Estimated by a model fitted to DFT

InGaZnO4 [P2/m], Sn atom occupying a Ga lattice site next to a Sc atom occupying an In lattice site, ordered arrangement of the alloy atoms by ML-predicted HSE → association energy for Sc_In^{0} + Sn_Ga^{+1} ⇌ (Sc_In-Sn_Ga)^{+1} (energy released on pairing) 0.05 eV
zinc blende GaP [F-43m], interstitial Ta diffusion, +2 charge state by ML-estimated r²SCAN → migration barrier 1.81 eV
monoclinic HfO2 [P21/c], S on O's site next to Y on Hf's site by estimated HSE → association energy for S_O^{+4} + Y_Hf^{-1} ⇌ (S_O-Y_Hf)^{+3} (energy released on pairing) 1.22 eV
4H-SiC [P63mc], Te on Si's site next to interstitial Co by surrogate HSE (remark: shallow levels aren't counted) → trap level E_t − E_v (+3/+2) 1.31 eV
monoclinic ZrO2, Te atom occupying an O lattice site next to a Te atom occupying an O lattice site by ML-predicted HSE (remark: shallow levels aren't counted) → trap level E_t − E_v (+2/0) 2.29 eV
wurtzite GaN [P63mc], W on Ga's site next to a vacancy of Ga by estimated HSE (remark: shallow levels aren't counted) → trap level E_t − E_v (0/-1) 2.6 eV
HfSiO4 [I4_1/amd], Ti atom occupying a Hf lattice site next to an In atom occupying a Hf lattice site by ML-estimated HSE (remark: shallow levels aren't counted) → trap level E_t − E_v (+1/0) 0.14 eV
cubic GaSb, Mn interstitial next to a Fe atom occupying a Ga lattice site by surrogate HSE → association energy for Fermi energy at mid-gap (energy released on pairing) 0.58 eV
wurtzite AlN [P6_3mc], Al-vacancy-assisted migration of Al-site Sr, -4 charge state by estimated r²SCAN → migration barrier 2.9 eV
diamond-cubic Si [Fd-3m], interstitial Re diffusion, +1 charge state by ML-HSE → migration barrier 1.69 eV
wurtzite ZnO [P63mc], Ge on Zn's site next to Sn on Zn's site by ML-HSE (remark: shallow levels aren't counted) → trap level E_t − E_v (+4/+2) 1.4 eV
beta-Si3N4, Sc atom occupying a Si lattice site next to a Be atom occupying a Si lattice site by ML-HSE → association energy for Fermi energy at mid-gap (energy released on pairing) -1.14 eV
cubic Sc2O3, Fe interstitial next to a Sc vacancy by ML-estimated HSE → association energy for neutral defects (energy released on pairing) 7.51 eV
β-Ga2O3 [C2/m], B on Ga's site next to Mo on Ga's site by estimated HSE → association energy for Fermi energy at mid-gap (energy released on pairing) 0.24 eV
zinc blende GaAs [F-43m], O interstitial next to the Fe interstitial by surrogate HSE → association energy for Fe_i^{0} + O_i^{0} ⇌ (Fe_i-O_i)^{0} (energy released on pairing) 0.31 eV
InP [F-43m], Nb migration by the vacancy mechanism, zinc-blende, on In's site, paired with a vacancy of In, charge -1 by ML-r²SCAN → migration barrier 1.77 eV
anatase TiO2 [I4_1/amd], interstitial Sb diffusion, -1 charge state by ML-predicted r²SCAN → migration barrier 0.99 eV
rhombohedral perovskite LaAlO3, Ti atom occupying an Al lattice site next to a C atom occupying an Al lattice site by ML-estimated HSE (remark: shallow levels aren't counted) → trap level E_t − E_v (+2/+1) 4 eV
c-BN, F interstitial next to the Cr interstitial by ML-HSE → association energy for Cr_i^{+1} + F_i^{-1} ⇌ (Cr_i-F_i)^{0} (energy released on pairing) 1.62 eV
θ-Al2O3 [C2/m], O-vacancy-assisted migration of O-site Br, +3 charge state by ML-predicted r²SCAN → migration barrier 2.39 eV
bixbyite In2O3 [Ia-3], interstitial W diffusion, +4 charge state by ML-r²SCAN → migration barrier 1.64 eV
wurtzite BeO [P6_3mc], interstitial Fe diffusion, +2 charge state by estimated r²SCAN → migration barrier 1.27 eV
alpha-quartz SiO2 [P3_221], K interstitial next to an Ag atom occupying a Si lattice site by ML-HSE → association energy for Ag_Si^{-3} + K_i^{+1} ⇌ (Ag_Si-K_i)^{-2} (energy released on pairing) 3.17 eV
rock salt MgO [Fm-3m], Mg-vacancy-assisted migration of Mg-site Nb, +1 charge state by ML-predicted r²SCAN → migration barrier 3.4 eV
fcc Cu [Fm-3m], Cu-vacancy-assisted migration of Cu-site Y by ML-estimated r²SCAN → migration barrier 1 eV
zinc blende CdTe, Cr interstitial next to an As atom occupying a Te lattice site by ML-HSE → association energy for As_Te^{-1} + Cr_i^{+2} ⇌ (As_Te-Cr_i)^{+1} (energy released on pairing) 0.98 eV
diamond (C), Fe interstitial next to an As substitutional by surrogate HSE (remark: shallow levels aren't counted) → trap level E_t − E_v (0/-1) 4.66 eV
InGaAs2 [P-4m2], Co migration by the interstitial mechanism, ordered zinc-blende, charge 0 by ML-estimated r²SCAN → migration barrier 0.27 eV